Surrogate-model predictions

estimated HSE06 gives Te on the Ge sublattice paired with the Al_Ge substitutional defect at nearest-neighbour distance in germanium a pair binding energy for a Fermi level at the conduction band's bottom of 0.84 eV.